Estimates for ideal, clean interfaces

Calculations on a film of platinum monogermanide (011) on barium metasilicate (001) with ML-r2SCAN+rVV10 (remark: this method failed a lab check: work of separation) yield an interface separation energy of 1 J/m².